Read every value below as a machine-learned estimate of what the stated method would give, not as a calculation or measurement. Some random noise has been added.

This section concerns Mg at a site normally held by Si placed at the amorphous Al0.5Ca0.5O0.91N0.23-on-Si3Ge(001) interface (remark: an idealized interface; a learned potential made the glass), whose dopant segregation energy (best interface site relative to the semiconductor interior, negative if the interface is preferred) in ML-predicted r2SCAN is -2.10 eV.
The ML-predicted r2SCAN result for the work of separation of Sb(0001) in contact with Fe2P-type Pd2Si(11-21) across an interface containing O impurities at 3.8e14 cm⁻² (remark: not checked against measurements) is about 0.28 J/m².
Evaluating the bulk-to-interface segregation energy for the Yb/Si(110) interface with Zn occupying one Si site (remark: an idealized interface) with ML-predicted r2SCAN gives -1.7 eV.
Evaluating the relaxed film-substrate work of separation for the Al(111)/Ti-ended TiB2(0001) (aluminium diboride structure) interface after the addition of N at 9.0 atoms per nm² (remark: this method has passed no lab check, and failed one on pairs that react) with ML-predicted r2SCAN+rVV10 gives about 2.72 J/m2.
